Estimates from a network trained on simulations for real and hypothetical materials (not calculations)

Calculations on Rb2Li14Si3O14 [Immm, No. 71] with ML-r²SCAN yield a distance to the next conduction band of 0.99 eV.
Calculations on Cs2SnF6 [Fm-3m, No. 225] with ML-r²SCAN yield a distance to the next conduction band of 3.00 eV.